ML-r2SCAN+rVV10 with HSE06 band edges gives a Fm3̄m LaBi (100)/Ia3̄ Y₂S₃ (110) stack (remark: this method failed a lab check) a Φ_Bn of 0.62 eV.